According to ML-r2SCAN+rVV10, ordered MgBr1.5Cl0.5 (C2/m, monoclinic) has a splitting of the top two valence bands of 0.036 eV.

At the ML-r2SCAN meta-GGA level, Ti3In6Pt3O20 (P4mm, tetragonal) (temperature: 300 K) shows a lattice thermal conductivity of 5.2 W m⁻¹ K⁻¹.

At the ML-r2SCAN meta-GGA level, La3YAl8 (P3m1) shows a single-crystal elastic constant C33 of 135 GPa.

According to ML-r2SCAN meta-GGA, Sc3V6C8 (Cm, monoclinic) has a V/N of 10.6 Å^3/atom.

According to ML-r2SCAN shifted to the HSE06 gap, B2TeO6 (P2_1/c, monoclinic) has an ideal solar cell efficiency for a 0.5 μm thick absorber with direct absorption only of 0.1 %.

According to ML-r2SCAN+U, NdMnO4 (Ibam, orthorhombic) has an energy offset of the next same-spin conduction band of 0.06 eV.

According to ML-r2SCAN+rVV10, Fr3K3VTe3PS4 (Cm, monoclinic) (temperature: 300 K) has a median MFP of heat-carrying phonons of 9.9 nm.

According to ML-r2SCAN+U, Hf2MnGaO5 (Pnma, orthorhombic) has a phonon free energy F_ph(100 K) of 56.4 meV atom⁻¹.

According to ML-r2SCAN meta-GGA, La2CaPtO6 (R-3, rhombohedral) has a phonon free energy F_ph(298 K) of 22 meV atom⁻¹.

At the ML-HSE06 hybrid DFT level, GaGe3C3N (Pm, monoclinic) shows an electronic part of the polarisability (α_el) of 14.9 Å³ per formula unit.

At the ML-r2SCAN meta-GGA level, Nb2VN3 (P-3m1, trigonal) shows an electrical resistivity times electron MFP of 18.6 ×10⁻¹⁶ Ω m².

At the ML-r2SCAN with HSE06 band edges level, a Li vacancy defect (v(Li)) in Li2ZnSiS4 (I-42m, tetragonal) (growth conditions giving the lowest defect formation energy) (remark: further charges may be stable) shows an E_f(q = -1, E_F = E_VBM) of 2.15 eV.

According to ML-r2SCAN shifted to the HSE06 gap, AcPdSeO6 (P-31c, trigonal) has a refractive index perpendicular to the c axis at 589 nm of 2.36.

At the ML-r2SCAN meta-GGA level, NiSrRu2Zr4 (Pm) shows a maximum plasma frequency of 2.94 eV.

According to ML-r2SCAN+rVV10, FrCu3S2 (P-3m1, trigonal) (temperature: 300 K) has a percentage of the inverse lifetime of heat-carrying phonons due to four-phonon collisions of 21.3.

According to ML-r2SCAN shifted to the HSE06 gap, CaAl2B28 (P1, triclinic) has an energy at which direct absorption first reaches 10 per micrometre of 2.67 eV.